Calculated results with some random noise added

formula, space group, case, method, remark, result
rhombohedral LaAlO3, R-3c, N on O's site next to Si on Al's site, approximate HSE06, N_O–Si_Al(+5) may not be converged, "+5/+4 level, VBM-referenced 0.57 eV"
alpha-Al2O3, R-3c, F substituting for O immediately neighbouring a vacancy left by a missing Al atom, approximate HSE06, the host may rearrange around F_O–v_Al(+1), ε(+1/0) above the valence band maximum 0.6 eV
monoclinic ZrO2, P21/c, one Cl atom in place of a host O atom in the first coordination shell of Ca substituting for Zr, approximate HSE06, -, energy released by the reaction Ca_Zr(-2) + Cl_O(0) → Ca_Zr–Cl_O(-2) 0.29 eV
wurtzite AlN, P63mc, C on N's site next to Ca on Al's site, approximate HSE06, -, binding energy (positive if they attract) (C_N(-1) + Ca_Al(-1) → C_N–Ca_Al(-2)) -0.99 eV